Estimated by a model fitted to DFT

Within ML-estimated r2SCAN+rVV10, Fm-3m ZrC(100) on Pm-3m Ca3BiN(100) (remark: this method failed a lab check: work of separation) is found to have a work of separation (WoS) of 1.44 J/m^2.

Cmcm ZrSi(001) on Pm-3n Mo3Si(110) was studied in ML-estimated r2SCAN+rVV10, where its work of separation (WoS) equals 3.83 J/m^2.